Rough figures, taken from calculations and perturbed at random

With approximate DFT-HSE06, we obtain for As on N's site next to interstitial F in wurtzite GaN [P63mc] (remark: the host may rearrange around As_N–F_i(+1); As_N–F_i can rearrange into a lower defect) a (+/-) level relative to the valence band maximum of 1.53 eV.

With approximate DFT-HSE06, we obtain for an oxygen divacancy (V<sub>O</sub>–V<sub>O</sub>) in rutile GeO<sub>2</sub> [P4<sub>2</sub>/mnm] (remark: v_O–v_O(+4) may not be converged) a (4+/2+) level relative to the valence band maximum of 1.25 eV.